README: all listed values are machine-learned estimates of what the stated method would give and should not be cited as calculations or measurements. Some random noise has been added.

Estimated hybrid DFT (HSE06) E_bind for neutral pair from neutral constituents (energy released on pairing) for a vacancy of C next to F on C's site in C (Fd-3m): 6.1 eV.
Here the binding energy (positive if they attract) (between neutral defects) for the P-Sb pair (P_O–Sb_O) in C-type yttria is given by estimated hybrid DFT (HSE06) as 1.1 eV.
Note that the estimated hybrid DFT (HSE06) binding energy (positive if they attract) (between neutral defects) for the (N$_\text{i}$–Pt$_\text{i}$) defect complex in bixbyite In$_{2}$O$_{3}$ (Ia-3) is 2.99 eV.
System: a selenium-on-oxygen substitution complexed with a vanadium-on-indium substitution in bixbyite indium oxide (Ia-3); functional: estimated hybrid DFT (HSE06); complex binding energy for neutral defects (energy released on pairing): about 0.3 eV.
The short answer is that the estimated hybrid DFT (HSE06) association energy (neutral defects, positive = bound) for the Cᵢ-Sr_Y associate in cubic Y₂O₃ is 2.2 eV.
Estimated binding energy (cost of moving the two defects far apart, all species neutral) for the Mg_Te substitutional defect adjacent to a single Si atom replacing Te in single-layer MoTe2 (estimated hybrid DFT (HSE06)): 1.4 eV.
Method: estimated hybrid DFT (HSE06); property: binding energy (positive if they attract) (between neutral defects); structure: a pair made of bismuth on the sulfur site and a niobium interstitial defect in cubic ZnS; value: about 3.92 eV.
For an iron–carbon defect pair (Fe$_{i}$–C$_{i}$) in ceria (CeO$_{2}$), we find the estimated hybrid DFT (HSE06) E$_{b}$ (neutral pair from neutral constituents, positive means attraction) to be 3.4 eV.
Note on Mo_i–P_O in anatase O2Ti (I4_1/amd, No. 141): binding energy E_b for neutral pair from neutral constituents (energy cost of separating the pair) with estimated hybrid DFT (HSE06) is 2.93 eV.
Checked the estimated hybrid DFT (HSE06) Eb (neutral pair from neutral constituents, energy released on pairing) for the iron–germanium complex (Fe_i–Ge_Mo) in 2H-moly disulfide and got 2.13 eV.
Result for a vanadium dopant on a Ge site complexed with the Zn interstitial in α-quartz GeO<sub>2</sub> (#152), estimated hybrid DFT (HSE06) level, binding energy (positive if they attract) (between neutral defects): about 0.7 eV.
Density functional theory with estimated hybrid DFT (HSE06) puts the pair binding energy (positive = bound) for neutral defects for a vanadium interstitial defect complexed with a N-for-O substitution in corundum (Al2O3) at 5.6 eV.
In the case of Au on Zr's site next to interstitial Fe in HfZrO4 (Pc, an ordered alloy), the binding energy E_b (neutral defects, energy cost of separating the pair) from estimated hybrid DFT (HSE06) is 4.3 eV.
